Learned estimates of DFT results (not simulated directly)

Calculations on interstitial Li in NaLi2Bi3S6 (C2/m) with ML-DD-RSH-CAM (remark: further charges may be stable) yield a charge-state transition level (+/0) referenced to the VBM of 2.0 eV.